Surrogate-model predictions for possibly hypothetical materials (not calculations)

When Cu1 In1 Te3 V1 (P2_1/m) is calculated with ML-r²SCAN+rVV10, the plasma frequency is 1.61 eV. When the InxGa1−xAs (x = 0.625)/In0.6875Al0.3125As0.625P0.375 heterojunction, coherently strained to (001)-oriented In0.875Al0.125As is calculated with ML-HSE06+SOC (remark: this method failed a lab check), the CBO (In0.6875Al0.3125As0.625P0.375 − In0.625Ga0.375As) is 0.52 eV. When Pbca PdSe2(001) on Fd-3m Si(100) is calculated with ML-r²SCAN+rVV10 (remark: this method failed a lab check), the W_sep is 1.30 J/m2. We ran ML-r²SCAN on LaNiRhSbAs (P4/nmm) and found that its predicted energy band gap is 0.00 eV. When LaGe on ZnO(10-10) is calculated with ML-r²SCAN with HSE06 band edges (remark: this method failed a lab check), the n-SBH is -0.35 eV. When the (01-12) surface of Sr3Bi2Al2O3 (R32) is calculated with ML-r²SCAN, the surface formation energy is 0.70 J/m2. We ran ML-r²SCAN on Sc3Ti/a-Al2O3 (remark: a learned potential made the glass; this method failed a lab check) and found that its effective work function is 3.44 eV. We ran ML-r²SCAN with HSE06 band edges on a F dopant on a Se site in As1 In9 Se7 Te11 (Pmm2) (at the chemical potential limit most favorable to the defect) (remark: further charges may be stable) and found that its midgap formation energy is 0.98 eV. When amorphous Mg0.46Si0.45Ti0.09O1.027N0.342 is calculated with ML-HSE (remark: a learned potential made the glass), the predicted E_gap (incl. tail states) is 3.68 eV. We ran ML-r²SCAN on amorphous P oxynitride with 43% N (remark: a learned potential made the glass) and found that its static k value is 6.13. We ran ML-r²SCAN on aluminum containing dissolved platinum at 700 kelvin and found that its intergranular segregation free energy is -0.56 eV. When amorphous Ir95Ti5 oxide is calculated with ML-r²SCAN (remark: a learned potential made the glass), the static k value is 14.7. We ran ML-r²SCAN+rVV10 on the interchange of one Al atom and one Si atom in Al2 O11 Si4 (P-1) (charge: 0) and found that its E_f (close antisite pair) is 0.67 eV. When the β-Al0.5In0.25Ga1.25O3/β-(AlxGa1−x)2O3 (x = 0.25) heterojunction, coherently strained to (001)-oriented β-Al0.75Ga1.25O3 is calculated with an ML model of a dielectric-dependent hybrid+SOC (remark: this method failed a lab check), the VBO (β-Al0.5In0.25Ga1.25O3 − β-Al0.5Ga1.5O3) is 0.09 eV. When the interchange of one Ag atom and one Mg atom in Ag2 Mg1 S4 Si1 (Pc) (charge: 0) is calculated with ML-r²SCAN, the E_f (close antisite pair) is 0.41 eV. We ran ML-HSE on a Ba4 N4 Si1(001) slab (P2_1/c) (from the bulk band edges) and found that its ionization potential is 1.72 eV. When an O vacancy defect in C13H13N3O6 (P-1) is calculated with ML-r²SCAN with HSE06 band edges (remark: further charges may be stable), the donor level (0/+) above E_v is 0.38 eV. We ran ML-r²SCAN+rVV10 on the (201) surface of TiS3 (P-1) (from the bulk band edges) and found that its ionization potential is 5.44 eV. We ran ML-r²SCANh on Al2 As2 O1 Sr1 (P6_3mc) and found that its ion-clamped dielectric constant is 6.24. When the interface between Co(0001) and C49-type ZrSi2(001) is calculated with ML-r²SCAN+rVV10 (remark: this method failed a lab check), the W_sep is 3.68 J/m2. When the Hf3Si2/AlN(0001) metal-semiconductor junction is calculated with ML-r²SCAN with HSE06 band edges (remark: this method failed a lab check), the n-SBH is 2.11 eV. When Ba2 Cu3 O6 (P42_12) is calculated with ML-r²SCAN, the CBM effective mass is 5.5 m₀. We ran ML-r²SCAN on a Co1 Fe1 Mg1 O4(010) slab (C222_1) and found that its surface formation energy is 1.29 J/m2. We ran ML-r²SCAN+rVV10 with HSE06 band edges on P21/c NdS2(100) on Cmce Bi2TeO6(010) (remark: 4f levels left out) and found that its VBO (NdS2 − Bi2TeO6) is 1.96 eV.